Machine-learning estimates, not calculations

Within estimated HSE06, one In atom in place of a host C atom and one Ni atom in an interstitial position side by side in C (Fd-3m) is found to have a binding energy evaluated at the conduction band's bottom of 0.29 eV.